Within ML-hybrid DFT (HSE06), MnPtF$_{6}$ [R-3] is found to have an electronic dielectric constant of 2.90. F on S's site in MnCuCdGeS4 [I-4] (in the growth that favours it most) was studied in ML-r2SCAN+rVV10 with HSE06 band edges (remark: further charges may be stable), where its energy of defect formation with the Fermi level at the gap centre equals 1.25 eV. Within ML-r2SCAN and r2SCAN+rVV10, Ba$_{9}$Sn$_{3}$S$_{12}$I$_{8}$O$_{4}$ [P3m1] is found to have a total (electronic + ionic) dielectric constant of 9.2. Within ML-DFT (r2SCAN), the Ti–B antisite pair in orthorhombic YTiB₄ [Pbam, orthorhombic] (charge: 0) is found to have a ΔE for site exchange of a nearby atom pair of 5.13 eV. CuBAl$_{4}$Se$_{8}$ [P-4] was studied in ML-DFT (r2SCAN), where its electronic part of the relative permittivity at the r²SCAN level equals 6.26. Within ML-DD-RSH-CAM, a nitrogen self-interstitial in BaThWN$_{4}$ [P2$_{1}$/m] (remark: further charges may be stable) is found to have a (1+/0) donor level above the valence band of 1.66 eV. Within ML-DFT (r2SCAN), MgTaMn$_{2}$ [I4/mmm] is found to have a ΔH$_{f}$ of 0.11 eV/atom. Within ML-DFT (r2SCAN), CoIr$_{2}$Au$_{3}$ [P2$_{1}$/m] is found to have a ΔH$_{f}$ of 0.12 eV/atom. Within ML-DFT (r2SCAN), Mg8Si6Se19O [Fmm2] is found to have an electronic part of the relative permittivity at the r²SCAN level of 4.91. Within ML-DFT (r2SCAN), the (001) surface plane of K$_{4}$Hg$_{2}$O$_{3}$ [Pca2$_{1}$] is found to have an ionization potential of 2.77 eV. Within ML-DFT (r2SCAN), SiO$_{2}$/HfO$_{2}$ (amorphous, oxide dipole layer with Ca/Ti = 75/25) (remark: a learned potential made the glass; this method failed a lab check; the HfO2 is largely crystalline) is found to have a change in threshold voltage of -0.660 V. MgFeP$_{4}$S$_{12}$ [C2/c] was studied in ML-r2SCAN+U and HSE06, where its total (electronic + ionic) dielectric constant equals 7.3. hafnium oxide with a crystalline Ni$_{3}$Zr overlayer, with 4.5 interfacial O atoms per nm² was studied in ML-DFT (r2SCAN) (remark: a learned potential made the glass), where its work of separation with slabs frozen at the interface geometry equals 3.74 J m-2. Within ML-DFT (r2SCAN), Ca$_{3}$Zr$_{3}$Ti$_{3}$AlCd$_{9}$ [P3m1] is found to have an estimated electronic band gap of 0.00 eV. Within ML-r2SCAN+rVV10, bilayer MgBi$_{2}$O$_{4}$ (remark: this method failed a lab check) is found to have a work of adhesion (W$_{ad}$) of 0.397 J m-2. Within ML-r2SCAN+rVV10, bilayer Cd$_{3}$S$_{2}$O$_{6}$Cl$_{2}$ (remark: this method failed a lab check) is found to have a work of adhesion (W$_{ad}$) of 0.305 J m-2. Within ML-DFT (r2SCAN), the (111) surface plane of Cr$_{4}$BO$_{8}$ [Fmmm] is found to have a vacuum work function of 5.31 eV. Within ML-r2SCAN+D3, amorphous Ge9Sb12S49Te30 (remark: a learned potential made the glass) is found to have an estimated E$_{g}$ (without band tails) of 1.30 eV. Within ML-DFT (r2SCAN), K$_{3}$Li$_{5}$AlPb$_{2}$F$_{15}$ [P-1] is found to have an average electron effective mass of 1.87 mₑ. SiNiSb$_{3}$Ir$_{2}$Ru$_{2}$ [Pm] was studied in ML-DFT (r2SCAN), where its bulk modulus K equals 185 GPa. ScNb2GeC [Cmcm] was studied in ML-DFT (r2SCAN), where its estimated electronic band gap equals 0.00 eV. palladium diselenide monolayer contacted by osmium(10-10) was studied in ML-r2SCAN+rVV10, where its unrelaxed interfacial cleavage energy equals 4.60 J m-2. CuBe$_{2}$AlS$_{4}$ [I-4] was studied in ML-hybrid DFT (HSE06), where its estimated electronic band gap equals 3.40 eV. Within ML-r2SCAN on a learned potential's paths, calcium vacancy hopping in Ca$_{2}$Sn$_{7}$O$_{16}$ [R-3] (ion charge: 2, path: the easiest) is found to have a diffusion energy barrier of 1.90 eV.